Cs6OTe2 (space group P-3m1) | ML-r²SCAN | electron effective mass in the ab plane 0.32 m_e
SnIn2S (space group I-42d) | ML-r2SCAN+rVV10 | electron effective mass in the ab plane 0.046 m_e
Na2NbF6 (space group P-31m) | ML-r²SCAN | electron effective mass in the ab plane 34 m_e
Nb4Rh5Sb5 (space group I-4) | ML-r²SCAN | electron effective mass in the ab plane 1.04 m_e